Machine-learning estimates, not calculations

surrogate HSE06 gives Y substituting for In with Li substituting for Ga as its nearest neighbour in InGaZnO4 [P2/m] (an ordered alloy) a Fermi-level-dependent binding energy at mid-gap of 0.07 eV.
ML-HSE06 gives the C_O-Cu_i pair in θ-Al2O3 a binding energy of the pair in charge state 0 of 1.63 eV.
ML-predicted HSE06 gives the W-on-Zr substitution as a nearest neighbour of an extra Cl atom between lattice sites in monoclinic ZrO2 [P21/c] a binding energy (positive if they attract) (W_Zr(0) + Cl_i(0) → W_Zr–Cl_i(0)) of 0.53 eV.
surrogate HSE06 predicts that a complex of substitutional Na on the Al sublattice and a S atom occupying a N site in w-AlN has a binding energy of the -1 complex of 1.45 eV.
estimated HSE06 predicts that substitutional C on the Cd site and interstitial Be side by side in zinc-blende CdTe [F-43m] has a binding energy (positive if they attract) (C_Cd(0) + Be_i(+2) → C_Cd–Be_i(+2)) of 1.02 eV.
surrogate HSE06 predicts that a complex of a single Cl interstitial and Sb substituting for Ga at nearest-neighbour separation in zinc-blende GaP [F-43m] has a fixed-charge binding energy (q = +3) of -0.68 eV.
ML-estimated HSE06 predicts that the nearest-neighbour pair of interstitial Cu and Al occupying one Ga site in zinc-blende GaAs has an energy lowering upon pairing, Al_Ga(0) + Cu_i(+1) → Al_Ga–Cu_i(+1) of 0.07 eV.
surrogate HSE06 predicts that a Be_i interstitial beside a Cl atom occupying a Te site in ZnTe [F-43m] has a fixed-charge binding energy (q = +1) of 0.83 eV.
surrogate HSE06 gives Cd substituting for Hf next to a S atom occupying an O site in monoclinic HfO2 [P21/c] a binding energy of the complex formed via Cd_Hf(-2) + S_O(+2) → Cd_Hf–S_O(0) of 1.94 eV.
estimated HSE06 gives the Si_B-Ta_B pair in bulk hexagonal BN a binding energy (positive if they attract) (Fermi level at the valence band's top) of -1.45 eV.
surrogate HSE06 predicts that the 1NN complex of the Zn-on-Mg substitution with a single Sc atom replacing Mg in rock-salt MgO has a binding energy (positive if they attract) (between neutral defects) of 0.47 eV.
surrogate HSE06 gives Cl on C's site next to S on C's site in C [Fd-3m] a charge-conserving binding energy for Cl_C(+1) + S_C(+1) → Cl_C–S_C(+2) of 0.78 eV.
surrogate HSE06 predicts that the Cu_Si-Zr_Si complex in alpha-quartz SiO2 [P3221] has a binding energy at E_F = mid-gap of 0.46 eV.
estimated HSE06 gives the Cr interstitial next to one O atom in an interstitial position in silicon a E_B (neutral) of 0.55 eV.
ML-HSE06 predicts that a nearest-neighbor pair of C at a Si site and As in place of one Si atom in 3C-SiC has a binding energy (positive if they attract) (Fermi level at mid-gap) of 0.04 eV.
ML-HSE06 gives an extra C atom between lattice sites and Ti substituting for In on neighbouring sites in zinc-blende InP a binding energy (positive if they attract) (Ti_In(+1) + C_i(0) → Ti_In–C_i(+1)) of 0.66 eV.
ML-estimated HSE06 gives K at an interstitial site and a single Si atom replacing Zn on neighbouring sites in wurtzite ZnO [P63mc] a binding energy, neutral complex from neutral partners of -1.01 eV.
estimated HSE06 gives an extra, interstitial copper atom paired with an extra, interstitial lithium atom in rutile GeO2 a binding energy (positive if they attract) (Cu_i(0) + Li_i(+1) + e⁻ → Cu_i–Li_i(0)) of 0.64 eV.
ML-HSE06 predicts that one H atom in an interstitial position adjacent to an interstitial Mn atom in wurtzite GaN has a E_B (neutral) of 1.34 eV.
ML-predicted HSE06 gives the 1NN complex of substitutional C on the Si site with Cd substituting for Si in β-Si3N4 a charge-neutral pair binding energy of 1.47 eV.
ML-HSE06 gives the As-on-B substitution and an interstitial Ni atom side by side in cubic BAs a charge-neutral pair binding energy of 0.35 eV.
surrogate HSE06 predicts that the C_O-Y_Be pair in wurtzite BeO has an energy gain upon C_O(0) + Y_Be(+1) → C_O–Y_Be(+1) of 1.23 eV.
surrogate HSE06 predicts that K at a site normally held by Sc paired with Mg at a site normally held by Sc at nearest-neighbour distance in cubic Sc2O3 [Ia-3] has a complex binding energy for total charge +1 of 1.13 eV.
ML-predicted HSE06 predicts that a single Nb atom replacing Mo paired with the F-on-S substitution at nearest-neighbour distance in 2H-MoS2 [P63/mmc] has a fixed-charge binding energy (q = 0) of 0.79 eV.